Learned estimates of DFT results for materials that may not exist (not first-principles results)

## Ta$_{0.42}$Si$_{0.36}$La$_{0.22}$O$_{x}$ glass
ML-r²SCAN results
remark: a learned potential made the glass
ΔE$_{f}$: -3.13 eV/atom